Estimates for ideal, clean interfaces

Calculations on cubic TiC(100)/L12 NbIr3(100) with estimated r2SCAN+rVV10 yield a work per unit area to separate the interface into two free surfaces of 4.09 J/m2.